Estimates for ideal, clean interfaces

## P63/mmc Ti2AlC(0001) on Cmce KO(111)
ML-estimated r2SCAN+rVV10 results
remark: this method failed a lab check: work of separation
work of separation: 0.4 J/m²

## P63/mcm Hf5Si3(10-10) on F-43m ZnS(100)
ML-estimated r2SCAN+rVV10 results
remark: this method failed a lab check: work of separation
work of separation: 2.6 J/m²

## rhombohedral InSe(0001)/tetragonal BaS$_3$(100) junction
ML-estimated r2SCAN+rVV10 results
work of separation: 0.3 J/m²

## orthorhombic YSi(010)/hexagonal SrPd$_5$(10-10) junction
ML-estimated r2SCAN+rVV10 results
work of separation: 3.7 J/m²